Machine-learned estimates follow: all values approximate what the named method would give, and none is a calculation or measurement. Some random noise has been added.

With estimated HSE06, the neutral-state binding energy for a single Co atom replacing W and a single Nb interstitial in adjacent positions in the WSe2 (P63/mmc) lattice is 4.1 eV.
The value we adopt for the estimated HSE06 defect-pair binding energy of the first-neighbour pair formed by one Br atom in place of a host O atom and one N atom in place of a host O atom in bixbyite Sc2O3 (remark: all defects neutral) is 3.5 eV.
The value we adopt for the estimated HSE06 pairwise binding energy of interstitial Ni immediately neighbouring the Ta interstitial in zinc-blende ZnS (remark: all defects neutral) is 1.5 eV.
The estimated HSE06 neutral complex binding energy for the first-neighbour pair formed by substitutional Ti on the Hf site and Fe occupying one Hf site in monoclinic HfO2 is about 1.0 eV.
